Pt3Sn(111)/Sn-ended SrSnO3(010) (orthorhombic perovskite structure) interface by ML-r2SCAN+rVV10 with HSE06 band edges -> n-type SBH 1.50 eV